These calculated values have been blurred a little, so none is exact

approximate HSE06 predicts that a C–Ge defect pair (C_i–Ge_Si) in diamond cubic Si has a binding energy (positive if they attract) (Ge_Si(0) + C_i(0) → Ge_Si–C_i(0)) of -0.12 eV.
approximate HSE06 predicts that Al on Y's site next to interstitial H in cubic Y2O3 in Ia-3 has a binding energy (positive if they attract) (Fermi level at the conduction band's bottom) of -0.32 eV.
approximate HSE06 gives a vacancy–vacancy defect pair (VO–VLa) in hexagonal La2O3 in P-3m1 a transition level above valence band (-1/-2) of 4.21 eV.
approximate HSE06 gives Y on Hf's site in HfZrO4 in Pc (an ordered alloy) (remark: the host may rearrange around Y_Hf(+1)) a transition level above valence band (+1/0) of 0.3 eV.
approximate r²SCAN gives the Cr–vacancy pair moving on the Ti sublattice in hcp Ti in P63/mmc a migration barrier (within the (0 0 1) plane) of 0.93 eV.
approximate HSE06 predicts that F on O's site next to Zn on Sn's site in rutile SnO2 in P42/mnm (remark: the host may rearrange around Zn_Sn(+2)) has a binding energy (positive if they attract) (Fermi level at the valence band's top) of 0 eV.
approximate HSE06 gives Sr on Hf's site next to Ti on Hf's site in HfO2 in Pca21 a binding energy (positive if they attract) (Sr_Hf(-2) + Ti_Hf(0) → Sr_Hf–Ti_Hf(-2)) of -0.04 eV.
approximate HSE06 predicts that Hf on Al's site next to N on O's site in theta-Al2O3 in C2/m has a binding energy (positive if they attract) (Fermi level at mid-gap) of 0.99 eV.